Surrogate-model predictions

| formula | symmetry | system | theory | remark | result |
|---|---|---|---|---|---|
| 4H-SiC | - | Li-on-C substitution adjacent to O at an interstitial site | surrogate HSE06 | shallow levels aren't counted | +3/+2 level relative to the VBM 0.17 eV |
| HfO2 | Pca21 | H atom at an interstitial site beside Ca in place of one Hf atom | surrogate HSE06 | shallow levels aren't counted | location of ε(+1/-1) above the valence band edge 0.98 eV |
| GeO2 | - | diffusing Mo interstitials, q = +1, rutile | ML-estimated r2SCAN | - | kinetic barrier to long-range diffusion 1.39 eV |
| zinc-blende SiGe | - | Sn on Ge's site next to interstitial N, an ordered alloy | ML-predicted HSE06 | - | association energy for Sn_Ge(0) + N_i(+1) → Sn_Ge–N_i(+1) 0.19 eV |
| alpha-quartz SiO2 | P3221 | Al on Si's site next to interstitial Fe | ML-HSE06 | shallow levels aren't counted | (+1/0) level measured from the valence band maximum 2.97 eV |